Estimated by a model fitted to DFT

rock-salt MgO, interstitial Cu as a nearest neighbour of substitutional Fe on the Mg site by ML-predicted HSE06 (remark: shallow levels aren't counted) → +1/0 charge-state transition energy above the VBM 5.28 eV
α-Al2O3, single O interstitial in the first coordination shell of F occupying one O site by surrogate HSE06 (remark: shallow levels aren't counted) → transition level above valence band (-1/-3) 8.06 eV
wurtzite ZnO (space group P63mc), Hf on Zn's site next to interstitial vanadium (V, which isn't a vacancy) by ML-HSE06 hybrid DFT (remark: shallow levels aren't counted) → double donor level (2+/+) above Ev 2.35 eV
HfZrO4 (space group Pc), nearest-neighbor pair of strontium on the zirconium site and substitutional beryllium on the zirconium sublattice, an ordered alloy by ML-HSE06 (remark: shallow levels aren't counted) → E(0/-1) − E_VBM 1.35 eV